# Neural-network predictions (not simulated directly)

At the ML-r2SCAN level, BaCu2In3 (space group P6/mmm) shows a mean linear CTE at 300 K of 20.5 ppm/°C. At the ML-r²SCAN, quasi-harmonic to first order level, Zr6Ta2NbC2N7 (space group P63mc) shows a r2SCAN-calculated average linear thermal expansivity at T = 300 K of 6.1 ppm/°C.